crystal	space group	functional	interband ε2 at 3 eV
Al2 Ni1 Pd2 Pt1 Ti2	P4̄m2	ML-r2SCAN	14
Mo1 Te2 Zr6	R3	ML-r2SCAN	17
As1 In3	Pmm2	ML-r²SCAN+rVV10	14
Sc2SnN	P-3m1	ML-r2SCAN	10
Cu1 Mo1 Rh2	P4/mmm	ML-r2SCAN	24
Cr1 Ga2 Ir2 Pt1 Ti2	P4̄m2	ML-r2SCAN	22
Al3 As6 In1 Sn2 Tb8	Cmcm	ML-r2SCAN	14
Ag3 In1 Sc2	Cmmm	ML-r2SCAN	10